About these data: all values are estimated by a machine-learned model of the named method and are neither calculated nor measured. Some random noise has been added.

System: one Sn atom in place of a host Si atom with interstitial Cu as its nearest neighbour in Si; functional: estimated HSE06; pairing energy (isolated neutral defects minus neutral pair, positive if bound): about 0.2 eV.
Modelling Li at a site normally held by Si paired with the Al_i defect at nearest-neighbour distance in SiGe, ordered as zinc blende (the real alloy is random) with estimated HSE06, one finds that the pair binding energy (neutral charge states, negative if unbound) is 2.74 eV.
For the total binding energy (fully separated minus clustered, neutral charge states throughout) of the vacancy-centred MgPV cluster in Si (Fd-3m), estimated HSE06 yields 4.19 eV.
Entry for Bi at a site normally held by Ge and an interstitial W atom in adjacent positions in the germanium lattice: estimated HSE06 binding energy (drop in energy from two distant neutral defects to one neutral pair) = 0.1 eV.
Note that the estimated HSE06 pairing energy (isolated neutral defects minus neutral pair, positive if bound) for an extra Pt atom between lattice sites and the Sc-on-Si substitution on neighbouring sites in silicon is about 2.9 eV.
The predicted pair binding strength (energy by which the neutral pair lies below its separate neutral constituents) for an extra Fe atom between lattice sites paired with Nb at a site normally held by Si at nearest-neighbour distance in silicon, using estimated HSE06, is about 1.9 eV.
We report the estimated HSE06 total binding energy (neutral cluster relative to all its separate neutral parts, positive if bound) for a dopant-vacancy complex of composition Ge2PV in silicon as 2.3 eV.
For Si containing an extra Ti atom between lattice sites and one Ta atom in an interstitial position as nearest neighbours, we find the estimated HSE06 binding energy (drop in energy from two distant neutral defects to one neutral pair) to be about 0.9 eV.
The estimated HSE06 value of the interstitial-to-cluster binding energy for the defect in Ge made by adding the Mn interstitial to the dopant-decorated vacancy N4V (remark: all defects neutral) is about 1.11 eV.
Modelling a vacancy decorated with three Sb on adjacent substitutional sites in silicon with interstitial Li attached with estimated HSE06, one finds that the interstitial binding energy (relative to the existing neutral cluster and a distant neutral interstitial, positive if bound) is 1.24 eV.
For SiGe, ordered as zinc blende (the real alloy is random) containing the Fe interstitial and the Al-on-Si substitution as nearest neighbours, we find the estimated HSE06 pairing energy (isolated neutral defects minus neutral pair, positive if bound) to be 1.46 eV.
